Estimates, from a fitted model

For each compound: ML-estimated fundamental gap [electron volts]; ML-estimated bulk modulus [GPa]
La3TaS7 | 1.63, 63
Ho2Ir2N7 | 1.21, 240
Sr3K9Ge6O18N7 | 4.21, 43
BiMnCo0.02V0.98O5 | 1.81, 53
NaMo2IrO8 | 1.99, 56
Na0.88Li0.12NiO2 | 0.71, 110
Cs2ZrTl2S4 | 2.61, 21
W0.9Nb0.1Se2 | 1.39, 50
Li2MgSnS4 | 3.22, 39
SnHg7As4I6 (space group P213, No. 198) | 1.38, 25
Ag0.01TePb0.99 | 0.32, 41
FeSi2O2(VO4)2 | 2.06, 90
GaTaO0.8S3.2 | 2.17, 38
Cs2Te16H8O2F2 | 1.37, 16
ZnCd2.4Hg0.6Se2Cl4 | 2.57, 32
Na2Be4B3.95As0.05O11 | 6.39, 58
BeTl2SnTe4 | 0.71, 22
ZrBr0.96NCl0.04 | 2.64, 39
Bi2Se2.91S0.09 | 0.48, 40
Na0.97Li0.03NbO3 | 3.47, 120
MnP2Se4 | 1.79, 27
Y3GaCuSe7 | 1.78, 61
SrSbAsO2 (space group Pm-3m, No. 221) | 1.30, 56
Ni0.71Zn0.29O | 3.55, 190
Cs2CoSi0.94Ge0.06O4 | 3.47, 51
Nd2Si0.8Ge3.2O11 | 5.13, 130
MgIn4As4Se | 0.81, 55
TiTeO | 0.38, 38
Sc3AgTe5 | 0.63, 47
Na2HgBr4 (space group I-4, No. 82) | 3.46, 14
La4NiSb2O10 | 2.62, 100
Li6Mn2Si3Rh6Se20 | 0.96, 54